Properties predicted by machine learning for possibly hypothetical materials (not calculations):

1. TiS₂ (0001) (P-3m1) with a MoTe₂ (0001) (P6₃/mmc) overlayer: ML-r2SCAN+rVV10 (remark: this method failed a lab check) W_sep 0.35 J m⁻²
2. trigonal LaGdIn₂Bi₂O₆ (space group P3m1, no. 156): ML-r²SCAN compression modulus 77 GPa